# Surrogate-model predictions for known or invented materials (not simulated directly)

ML-r2SCAN+rVV10 run on InICl2 [C2/m] finished: modulus of rigidity (G) = 8.1 GPa